Calculated results with some random noise added

approximate hybrid DFT (HSE06) predicts that C on Si's site next to a vacancy of Si in alpha-quartz SiO2 (P3221) (remark: the host may rearrange around C_Si–v_Si(-1); C_Si–v_Si(-2) has rearranged away from the named sites; the host may rearrange around C_Si–v_Si(-2); C_Si–v_Si(-2) may not be converged; C_Si–v_Si can rearrange into a lower defect) has a (2-/-) level relative to the valence band maximum of 3.47 eV. approximate hybrid DFT (HSE06) gives lithium replacing gallium next to tin replacing gallium in wurtzite GaN a (0/+) level relative to the valence band maximum of 0.1 eV.